Machine-learning estimates, not calculations

estimated HSE06 predicts that the complex formed by Na substituting for Hf and W substituting for Hf in monoclinic HfO2 (remark: shallow levels aren't counted) has a trap level E_t − E_v (2-/3-) of 4.28 eV. estimated HSE06 gives the complex formed by La substituting for Al and Li substituting for Al in corundum (Al2O3) (remark: shallow levels aren't counted) a trap level E_t − E_v (1-/2-) of 2.11 eV. ML-predicted HSE06 gives the complex formed by F substituting for C and Na substituting for C in 4H-SiC (space group P6_3mc) (remark: shallow levels aren't counted) a trap level E_t − E_v (3+/2+) of 0.23 eV. ML-predicted HSE06 gives the complex formed by B substituting for Al and Be in an interstitial position in wurtzite AlN (remark: shallow levels aren't counted) a trap level E_t − E_v (2+/0) of 3.8 eV.